Estimated by a model fitted to DFT

crystal  functional  remark  interfacial work of separation [J m-2]
Pm-3m SrTl(110) on Pnma LaRhO3(001)  ML-r2SCAN+rVV10  this method failed a lab check: work of separation  2.78
Re(10-10)/PtSn2(110)  ML-r2SCAN+rVV10  -  2.84
Pnma Nb2C(100) on Immm CsO(011)  ML-r2SCAN+rVV10  this method failed a lab check: work of separation  2.99
VH2(111)/hexagonal Si3N4(10-10)  ML-r2SCAN+rVV10  this method failed a lab check: work of separation  2.17
Au(001) on Sc-ended ScB2(11−21) (aluminium diboride structure)  ML-r2SCAN+rVV10  this method has passed no lab check, and failed one on pairs that react  2.73
ZrSi2(010)/Hf3AlN(001)  ML-r2SCAN+rVV10  -  3.54
Pd4S(110)/Ti5Te4(110)  ML-r2SCAN+rVV10  -  2.21
LaMg(100)/NaBr(100)  ML-r2SCAN+rVV10  this method failed a lab check: work of separation  0.32